ML-DFT-r2SCAN gives a neutral vacancy on the palladium sublattice in MgPdPt2 [R-3m, rhombohedral] (μ_Pd at the Pd-rich limit) a formation energy of 1.04 eV. ML-r²SCAN, quasi-harmonic to first order predicts that Ti2Ir5Be2Al [P4/mbm, tetragonal] has a r2SCAN-calculated average linear thermal expansivity at T = 300 K of 7.0 ppm/K. ML-r²SCAN, quasi-harmonic to first order predicts that MnAl4Fe8O20 [P-1] has a r2SCAN-calculated average linear thermal expansivity at T = 300 K of 6.4 ppm/K. ML-r²SCAN+D3 predicts that Ga-Sb-Ge amorphous alloy (21 at.% Sb and 17 at.% Ge, balance Ga) (remark: a learned potential made the glass) has a ΔE_form of -0.24 eV/atom. ML-r²SCAN+U predicts that Ni2Sb3PF16 [C2] (remark: without LO-TO splitting) has a highest phonon wavenumber at q = 0 (without LO–TO splitting) of 757 cm^-1. ML-DFT-r2SCAN predicts that Zn2BN2Cl(001) [C2/c, monoclinic] has a surface energy per unit area of 0.46 J/m^2. ML-r²SCAN+U, with HSE06's ε∞ gives Ni3SiO5 [R-3, rhombohedral] a static εr of 9.3. ML-DFT-r2SCAN predicts that dilithium cyanamide [I4/mmm, tetragonal] has an effective mass of a hole (m*h) of 1.93 m_e. ML-r²SCAN+rVV10 with HSE06 band edges gives interstitial Se in Ca2GeSe4 [I-4] (in the growth that favours it most) (remark: further charges may be stable) a defect formation energy with EF halfway between the VBM and CBM of 0.97 eV. an ML model of the study of adsorption in HSE06 (starting from r²SCAN's structures) gives K2Pd2Si(0001) [R-3m, rhombohedral] a ΔE_ads(H2O) at the HSE06 level of -0.47 eV. ML-DFT-r2SCAN predicts that Sr3In(BO3)3 [R-3, rhombohedral] has an effective mass of a hole (m*h) of 13.7 m_e. ML-DFT-r2SCAN gives Ga3AsSe3(100) [Cmc21, orthorhombic] an ionization potential (IP) of 5.80 eV. ML-HSE06 + SOC gives the GaSb/GaSb0.875As0.125 interface, pseudomorphic on GaSb(110) (remark: this method failed a lab check) a barrier height for electrons going from GaSb to GaAs0.125Sb0.875 of -0.23 eV. ML-r²SCAN+rVV10 with HSE06 band edges predicts that cubic Ca3BiN(110) on tetragonal MgH2(110) has a barrier height for holes going from Ca3BiN to MgH2 of 4.46 eV. ML-DFT-HSE06 predicts that ZnAlSbTe [R3m, rhombohedral] has an ion-clamped dielectric constant of 8.7. ML-DFT-r2SCAN gives CaZnMo5W5O16 [P-42m] a conduction-band effective mass of 2.04 m_e. ML-DFT-r2SCAN predicts that a dilute Au solute in Zr [Fm-3m] has a dissolution energy from the elemental solute of -0.95 eV. ML-DFT-r2SCAN predicts that Sc4NSe3 [Cmmm] has a B0 of 101 GPa. ML-r²SCAN+rVV10 predicts that a-BSiAlON (26.7 at.% B, 10.8 at.% Si, 2.4 at.% Al, 49.9 at.% O and 10.2 at.% N) (remark: a learned potential made the glass) has a density ρ of 2.06 g/cc. ML-DFT-r2SCAN predicts that YTiAs [I4/mmm] has a B0 of 98 GPa. ML-r²SCAN with HSE06 band edges gives erbium at the bismuth position in Bi12SnO20 [Pmma, orthorhombic] (in the growth limit that most favours this defect) (remark: further charges may be stable) a defect formation energy with EF halfway between the VBM and CBM of 0.64 eV. ML-HSE06 + SOC gives the Ga0.9375Al0.0625Sb/Ga0.8125In0.1875Sb interface, pseudomorphic on GaSb(110) (remark: this method failed a lab check) a barrier height for electrons going from Al0.0625Ga0.9375Sb to In0.1875Ga0.8125Sb of -0.08 eV. ML-r²SCAN+rVV10 gives Ca3TaGe2WS8 [C2/m, monoclinic] a ΔEf of -1.28 eV/atom. ML-DFT-r2SCAN predicts that Sc3CRh2Ga3 [Amm2] has a B0 of 132 GPa.